# Properties predicted by machine learning (not calculations)

Y3ZnN (space group Cmcm), (011) surface by ML-r2SCAN meta-GGA -> specific surface energy 1.15 J m-2
PtSeS (space group #156), S_Se by ML-DD-RSH-CAM (remark: further charges may be stable) -> acceptor ionization energy (−/0) 0.94 eV
CdTe(0001) surface (space group #166) by ML-RPBE -> E_ads of OOH (RPBE) 4.70 eV
La6In2Tc21Sb29(201) surface (space group #12) by ML-BEEF-vdW, on RPBE's structures -> ΔE_OOH* (BEEF-vdW) 2.56 eV
In2Ir4Zn9 (space group #189) by ML-r2SCAN meta-GGA -> ΔH_f -0.19 eV per atom
K3TaS4 (space group Pnma), (001) surface, from the bulk band edges by ML-r²SCAN+rVV10 -> IP 4.81 eV
amorphous Si66Ga24Mo10 oxide by ML-r²SCAN+rVV10 (remark: a learned potential made the glass) -> density 2.94 g/cm³
HgNiO3 (space group #167) by ML-r2SCAN meta-GGA -> estimated energy gap 0.00 eV
Ba3CoNbO7 (space group #41) by ML-r²SCAN+U -> CBM effective mass 0.91 m0
YMo2ZnB2 (space group #194) by ML-r2SCAN meta-GGA (remark: without LO-TO splitting) -> ω_max(Γ) 650 cm-1
a-Al2O3 covered by crystalline NbZrC2 by ML-r2SCAN meta-GGA (remark: a learned potential made the glass) -> ideal work of separation with unrelaxed surfaces 1.32 J m-2
Y5Ta4Fe50Mo6 (space group #71) by ML-r2SCAN meta-GGA -> room-temperature resistivity 74 μΩ cm